Values estimated by a neural network (not first-principles results)

Calculations on amorphous N79Co21 at 2.201 g/cm³ with ML-r2SCAN+rVV10 (remark: a learned potential made the glass) yield a ΔE$_f$ of 0.21 eV per atom.
With ML-r2SCAN+rVV10, we obtain for amorphous H61Mg39 oxynitride with 17% N (remark: a learned potential made the glass) a ΔE$_f$ of -1.90 eV per atom.
With ML-r2SCAN+rVV10, we obtain for amorphous In$_{0.8}$Zn$_{0.11}$Ge$_{0.09}$O$_{1.49}$ (remark: a learned potential made the glass) a ΔE$_f$ of -1.76 eV per atom.
Calculations on amorphous Al$_{24}$S$_{36}$Te$_{40}$ with ML-r2SCAN+rVV10 (remark: a learned potential made the glass) yield a ΔE$_f$ of -0.50 eV per atom.
With ML-r2SCAN+rVV10, we obtain for amorphous Se$_{20}$Ta$_{47}$Te$_{33}$ (remark: a learned potential made the glass) a ΔE$_f$ of -0.34 eV per atom.
With ML-r2SCAN+rVV10, we obtain for amorphous Ni71Ca29 oxynitride with 19% N (remark: a learned potential made the glass) a ΔE$_f$ of -1.46 eV per atom.
With ML-r2SCAN+rVV10, we obtain for amorphous Si$_{0.63}$Sr$_{0.26}$Nb$_{0.11}$O$_{1.795}$ (remark: a learned potential made the glass) a ΔE$_f$ of -3.07 eV per atom.
With ML-r2SCAN, we obtain for amorphous Al$_{82}$Si$_{18}$ (remark: a learned potential made the glass) a ΔE$_f$ of 0.05 eV per atom.
Calculations on amorphous As$_{17}$S$_{27}$Se$_{42}$Te$_{14}$ with ML-r2SCAN+rVV10 (remark: a learned potential made the glass) yield a ΔE$_f$ of 0.05 eV per atom.
Calculations on amorphous Y$_{68}$Zr$_{32}$ with ML-r2SCAN (remark: a learned potential made the glass) yield a ΔE$_f$ of 0.17 eV per atom.
Calculations on amorphous As$_{29}$Ge$_{33}$Se$_{38}$ with ML-r2SCAN+rVV10 (remark: a learned potential made the glass) yield a ΔE$_f$ of -0.06 eV per atom.
With ML-r2SCAN+rVV10, we obtain for amorphous LaHfO$_x$N$_y$ (La:Hf = 54:46, O:N = 52:48) (remark: a learned potential made the glass) a ΔE$_f$ of -2.69 eV per atom.